Rough figures, taken from calculations and perturbed at random

We ran approximate HSE06 on an antimony–aluminum defect pair (Sb_Sn–Al_Sn) in rutile stannic oxide (#136) and found that its trap level Et − Ev (+/0) is 0.08 eV.